Properties predicted by machine learning for materials that may not exist (not first-principles results).

When the (010) face of Tl3Y2O5(OH)5 (Pnma, orthorhombic) is calculated with ML-r2SCAN+rVV10, the surface energy is 0.79 J/m².

We ran ML-r2SCAN+rVV10 on the (100) face of Ba2AlGeP (P2_1/m, monoclinic) and found that its surface energy is 0.52 J/m².

We ran ML-r2SCAN meta-GGA on the (111) surface of Mg6Ni24Ge2B3C3 (P4/m) and found that its surface energy is 1.99 J/m².

We ran ML-r2SCAN meta-GGA on the (0001) surface of Y11Hf3C14 (P63) and found that its surface energy is 1.27 J/m².

When the (211) face of HgZnSe2 (I-42d, tetragonal) is calculated with ML-r2SCAN+rVV10, the surface energy is 0.48 J/m².

When the (111) face of CaZr3N4 (Pm-3m, cubic) is calculated with ML-r2SCAN meta-GGA, the surface energy is 2.11 J/m².

When the (130) face of Ti3VNa3 (Cmcm, orthorhombic) is calculated with ML-r2SCAN meta-GGA, the surface energy is 0.56 J/m².

We ran ML-r2SCAN meta-GGA on the (010) surface of Y4C3H4Br4F10 (C2/m) and found that its surface energy is 0.29 J/m².

When the (100) face of SrZrO3 (Pm-3m, cubic) is calculated with ML-r2SCAN meta-GGA, the surface energy is 1.16 J/m².

When the (10-10) face of K3LuSi2O7 (P6_3/mmc, hexagonal) is calculated with ML-r2SCAN meta-GGA, the surface energy is 0.92 J/m².

When the (0001) surface of Sr7Mg2Sb2S6 (P-3m1) is calculated with ML-r2SCAN+rVV10, the surface energy is 0.65 J/m².

We ran ML-r2SCAN+rVV10 on the (31-2) face of Sr2AgZn3 (Cm, monoclinic) and found that its surface energy is 0.79 J/m².

When the (113) surface of La12Te3Se9N4 (Fmm2) is calculated with ML-r2SCAN meta-GGA, the surface energy is 0.63 J/m².

We ran ML-r2SCAN+rVV10 on the (213) face of Sn5Bi3 (I4/mcm, tetragonal) and found that its surface energy is 0.49 J/m².

We ran ML-r2SCAN meta-GGA on the (112) face of Ca2Pt5Au5 (Pmmm, orthorhombic) and found that its surface energy is 1.26 J/m².

When the (110) surface of MnAg2Zn4 (Cmmm) is calculated with ML-r2SCAN meta-GGA, the surface energy is 1.05 J/m².

We ran ML-r2SCAN meta-GGA on the (001) surface of TaGa6SbP12Ir12 (Pm) and found that its surface energy is 1.41 J/m².

We ran ML-r2SCAN+rVV10 on the (110) face of CsRb2TlAt4 (P4/mmm, tetragonal) and found that its surface energy is 0.20 J/m².

When the (001) face of Y2Au (I4/mmm, tetragonal) is calculated with ML-r2SCAN meta-GGA, the surface energy is 1.05 J/m².

When the (011) face of RaSr8Al3Ge3P5 (P2_1, monoclinic) is calculated with ML-r2SCAN+rVV10, the surface energy is 0.81 J/m².

We ran ML-r2SCAN meta-GGA on the (010) face of Sc(TeO3)F (P2_1/m, monoclinic) and found that its surface energy is 0.53 J/m².

When the (110) face of Sc2Ti2NbAu (P4/mmm, tetragonal) is calculated with ML-r2SCAN meta-GGA, the surface energy is 1.52 J/m².

We ran ML-r2SCAN meta-GGA on the (001) surface of CuNi3S4 (I4/mmm) and found that its surface energy is 0.61 J/m².

When the (113) surface of RbCu3Sn4 (P4/mmm) is calculated with ML-r2SCAN meta-GGA, the surface energy is 0.50 J/m².

We ran ML-r2SCAN meta-GGA on the (100) face of LaAl3Hf2Ta2N10 (P1, triclinic) and found that its surface energy is 1.59 J/m².

When the (210) face of NaSnPO4 (Pnma, orthorhombic) is calculated with ML-r2SCAN+rVV10, the surface energy is 0.52 J/m².

We ran ML-r2SCAN+rVV10 on the (021) face of Ba2Ag4Nb3O10 (Cmmm, orthorhombic) and found that its surface energy is 1.09 J/m².

We ran ML-r2SCAN meta-GGA on the (20-1) face of Sc2PdSi2 (C2/m, monoclinic) and found that its surface energy is 1.24 J/m².

When the (110) surface of V3Ni20P6 (Fm-3m) is calculated with ML-r2SCAN meta-GGA, the surface energy is 1.93 J/m².

When the (110) face of Zr (Pm-3n, cubic) is calculated with ML-r2SCAN meta-GGA, the surface energy is 1.75 J/m².

We ran ML-DFT (PBEsol) on the (11-22) surface of W2OsC3 (P-62c) and found that its surface energy is 3.73 J/m².

We ran ML-r2SCAN meta-GGA on the (10-11) face of Fe4Sn3Si (R3, rhombohedral) and found that its surface energy is 0.74 J/m².